| crystal | symmetry | system | theory | result |
|---|---|---|---|---|
| Mn2RhAu | I4/mmm, No. 139 | (1 0 1) surface plane | ML-DFT (r2SCAN) | E_vac − EF 4.2 eV |
| BaLaNbO5 | P1, No. 1 | - | ML-r2SCANh | static k value 25 |